Rough figures, taken from calculations and perturbed at random.

With the approximate r2SCAN functional, the minimum computed energy of the pair at 4.83 Å relative to the pair at its shortest separation (total charge +3) for a complex of Sn-site Ta and an O vacancy in rutile SnO2 (P42/mnm, tetragonal) works out to about -0.3 eV.
The approximate r2SCAN minimum computed energy of the pair at 3.57 Å relative to the pair at its shortest separation (total charge +2) for Ti on Hf's site next to a vacancy of O in monoclinic HfO2 (P21/c) is about 0.52 eV.
We consider a complex of O-site C and Hf-site Nb in monoclinic HfO2, for which the approximate r2SCAN minimum computed energy of the pair at 4.45 Å relative to the pair at its shortest separation (total charge -1) is 1.25 eV.
Estimated minimum computed energy of the pair at 4.36 Å relative to the pair at its shortest separation (total charge -2) for Al on Si's site next to B on Si's site in 3C-SiC (F-43m) (approximate r2SCAN): about -0.04 eV.
Checked the approximate r2SCAN minimum computed energy of the pair at 5.45 Å relative to the pair at its shortest separation (total charge -1) for a complex of C at a substitutional site and Ga at a substitutional site in Si and got 0.05 eV.
Approximate r2SCAN | Mg on Hf's site next to N on O's site in monoclinic HfO2 (P21/c) | minimum computed energy of the pair at 4.6 Å relative to the pair at its shortest separation (total charge -3) | -0.42 eV
